Estimates, from a fitted model

Columns: ML-estimated band gap energy [eV]; ML-estimated melting point [kelvins]; ML-estimated Debye temperature [kelvin]; ML-estimated bulk modulus [GPa]; ML-estimated enthalpy of formation [eV/atom]
Bi₃Er₃Cs₄S₁₁: 1.76, 1400, 193, 34, -1.43
Ga₁.₈₈Mn₀.₁₂O₃ (space group No. 167): 4.28, 1800, 584, 210, -2.23
OAu₂.₉₇Li₀.₀₃: 1.44, 1000, 138, 90, 0.05
BaCsIO₃F: 4.27, 1100, 187, 29, -2.11
Ag₂NaTeS₆: 1.93, 700, 189, 27, -0.27
KIrPtS4: 1.33, 1200, 213, 45, -0.65
CuLaO₁.₈₅₁S₀.₁₆₁ (space group No. 166): 3.01, 1900, 299, 100, -2.53
Bi₀.₀₅Ga₁.₉₅HgSe₄: 1.90, 1200, 202, 40, -0.60
Sn₀.₄Pb₀.₆Cl₄: 2.93, 410, 136, 12, -0.95
Eu₀.₈Pr₀.₂BN₂: 2.01, 1800, 438, 140, -1.38
CsHgSb₀.₉₇P₀.₀₃Se₃: 1.74, 790, 120, 18, -0.58
CaBiO2Br: 3.45, 1300, 217, 45, -2.10
LaAsSe: 0.77, 1900, 278, 75, -1.71
Ge₂Hg₆O₇: 2.24, 890, 187, 58, -1.00
Tl₉PrTe₆: 0.45, 970, 121, 30, -0.49
Zn₂MgLi₆Te₆: 2.63, 1100, 217, 31, -0.97
Rb0.5Na1.5Ta4O11 (space group R-3c): 3.97, 1900, 382, 140, -2.96
YNdSe₃: 1.62, 1800, 243, 69, -2.15
Sb0.16Bi0.84SeI: 1.34, 790, 128, 22, -0.34
CuAlLa₃Se₇: 2.05, 1500, 236, 56, -1.74
RhAlO₃: 2.44, 1800, 635, 240, -2.16
Ag₃As₀.₇₃Sb₀.₂₇S₃: 1.99, 750, 136, 29, -0.17
NbH₄AlTe₂O₈: 3.23, 880, 355, 46, -1.69
GaTb₃S₆: 2.76, 1600, 290, 76, -2.00